Estimates from a network trained on simulations for materials that may not exist:

With ML-r²SCAN+rVV10, we obtain for the (101) surface of LiInGeSe4 (space group I-4) a γ_surf of 0.54 J/m^2.
Calculations on Fddd Sc2Te3(001) on F-43m ZnSe(110) with ML-r²SCAN+rVV10 (remark: this method failed a lab check) yield a work of separation W_sep of 0.64 J/m^2.
Calculations on the Pd_Ge defect in ZnAl2GeN4 (space group I-42m, No. 121) with ML-HSE06 (remark: further charges may be stable) yield a trap level E_t − E_v (0/-1) of 2.32 eV.
With ML-r2SCAN, we obtain for the neutral V_Pt defect in ZnIr3PtO9 (space group Immm, No. 71) (Pt-rich growth conditions) an E_form of 2.59 eV.
With ML-r²SCAN+rVV10, we obtain for SiAlON glass (24.3 at.% Si, 14.9 at.% Al, 40.8 at.% O and 20.1 at.% N) (remark: a learned potential made the glass) a mass density of 2.82 g/cc.
With ML-r²SCAN with HSE06 band edges, we obtain for the Li_Cd defect in CdGaON (space group Pca21, No. 29) (remark: further charges may be stable) a trap level E_t − E_v (0/-1) of 0.85 eV.
With ML-r2SCAN, we obtain for MgBe2Ge3N6 (space group Cc, No. 9) a conduction-band effective mass of 0.31 m0.
Calculations on Sr2H2O (space group Ibam, No. 72) with ML-HSEsol (remark: without LO-TO splitting) yield an ω_max(Γ) of 987 cm-1.
Calculations on a LuMg (110) [Pm-3m] contact on Na2Te (110) [Fm-3m], coincidence cell 2 with ML-r²SCAN+rVV10 with HSE06 band edges (remark: this method failed a lab check) yield an electron Schottky barrier of 0.25 eV.
With ML-r²SCAN+rVV10, we obtain for BaBSe3 (space group P21/c, No. 14) a G of 12.4 GPa.
With ML-r²SCAN+D3, we obtain for amorphous Ge46As23Te15Se16 (remark: a learned potential made the glass) a formation energy per atom of 0.03 eV atom⁻¹.
Calculations on Rb6PtTi2O2S6 (space group P21/c) with ML-HSE06 yield an estimated E_gap of 3.01 eV.
With ML-r²SCAN with HSE06 band edges, we obtain for ZrRh3 on Ge(111) (remark: this method failed a lab check) an electron Schottky barrier of 0.62 eV.
Calculations on the As_Se defect in ThOSe (thorium oxyselenide) (space group P4/nmm, No. 129) with ML-HSE06 (remark: further charges may be stable) yield a trap level E_t − E_v (+1/0) of 0.26 eV.
With ML-r2SCAN, we obtain for Sr4LiLuSn2O10 (space group P4/mmm) an estimated E_gap of 2.67 eV.
Calculations on CsAg2Te3 (space group P6/mmm, No. 191) with ML-HSE06 yield an estimated E_gap of 0.00 eV.
Calculations on the TiN (100)/single-layer HfSe2 junction with ML-r²SCAN+rVV10 yield an unrelaxed work of adhesion of 0.90 J/m^2.
Calculations on Zn2Ge2AsP3 (space group C2) (temperature: 300) with ML-r²SCAN+rVV10 yield a directionally averaged lattice thermal conductivity κ_l at room temperature for a monoisotopic composition (Peierls–Boltzmann equation, r2SCAN) of 32 W/m·K.
Calculations on CoV on amorphous HfO2 with ML-r2SCAN (remark: a learned potential made the glass) yield an unrelaxed W_sep of 2.87 J/m^2.
With ML-r²SCAN+rVV10, we obtain for CuB4O4Cl2 (space group Pnma, No. 62) an effective hole mass of 6.1 m0.
Calculations on Nd2Pt2Se5 (space group P42/m) (at 300 K) with ML-r2SCAN yield an isotopically pure lattice thermal conductivity of 2.67 W/m·K.
Calculations on Na2Zn3Br8 (space group R-3m, No. 166) with ML-r²SCAN+U and HSE06 yield an ε_∞ of 3.11.
With ML-r2SCAN, we obtain for Y2Cu3AlGe4 (space group P-4m2, No. 115) a ΔE_f of -0.49 eV atom⁻¹.
With ML-r²SCAN with HSE06 band edges, we obtain for the SiGe (110)/ZrAg interface (remark: this method failed a lab check) an electron Schottky barrier of 0.56 eV.